Estimated by a model fitted to DFT

| Compound | Space group | Case | Method | Remark | Result |
|---|---|---|---|---|---|
| 4H-silicon carbide | - | silver–phosphorus complex (Ag(C)–P(Si)) | ML-predicted HSE06 hybrid DFT | - | pair binding energy (Ag(C)[1+] + P(Si)[1+] -> (Ag(C)-P(Si))[2+], isolated defects minus complex) 0.47 eV |
| corundum (aluminum oxide) | - | gallium–lithium complex (Ga(Al)–Li(Al)) | ML-predicted HSE06 hybrid DFT | shallow levels aren't counted | transition level ε(2+/1+) measured from the VBM 0.16 eV |
| GaN (gallium nitride) | - | manganese–zinc complex (Mn(Ga)–Zn(Ga)) | estimated HSE06 hybrid DFT | - | pair binding energy (Mn(Ga)[1−] + Zn(Ga)[1−] -> (Mn(Ga)-Zn(Ga))[2−], isolated defects minus complex) -0.48 eV |
| baddeleyite-type hafnia | - | beryllium–yttrium complex (Be(Hf)–Y(Hf)) | surrogate HSE06 hybrid DFT | - | pair binding energy (Fermi energy at mid-gap, isolated defects minus complex) -0.08 eV |
| diamond cubic Si | Fd-3m | Mg on Si's site next to interstitial Cr | surrogate HSE06 hybrid DFT | - | pair binding energy (Mg(Si)[2−] + Cr(i)[1+] -> (Mg(Si)-Cr(i))[1−], isolated defects minus complex) 1.28 eV |
| rutile tin dioxide | - | cadmium–germanium complex (Cd(Sn)–Ge(Sn)) | estimated HSE06 hybrid DFT | - | pair binding energy (Cd(Sn)[2−] + Ge(Sn)[0] -> (Cd(Sn)-Ge(Sn))[2−], isolated defects minus complex) 0.16 eV |
| HfZrO4 (HZO) | Pc | bromine–lutetium complex (Br(O)–Lu(Hf)), chemically ordered alloy | ML-HSE06 hybrid DFT | shallow levels aren't counted | transition level ε(3+/2+) measured from the VBM 0.38 eV |